Machine-learning estimates for possibly hypothetical materials (not first-principles results).

We ran ML-hybrid DFT (HSE06) on interstitial O in InVO4 in Cmcm (remark: further charges may be stable) and found that its trap level E_t − E_v (+1/0) is 1.65 eV. We ran ML-DD-RSH-CAM on the point defect Tb_Cd in AgAlCd₂S₄ in I-42m, No. 121 (remark: further charges may be stable; 4f levels left out) and found that its trap level E_t − E_v (+1/0) is 3.02 eV. We ran ML-r2SCAN with HSE06 band edges on interstitial Ag in AgBiMo4O14 in I4 (remark: further charges may be stable) and found that its trap level E_t − E_v (+1/0) is 3.08 eV. We ran ML-DD-RSH-CAM on the point defect Zr_Mg in Ir₂MgSe₄ in Fd-3m, No. 227 (remark: further charges may be stable) and found that its trap level E_t − E_v (+1/0) is 1.47 eV.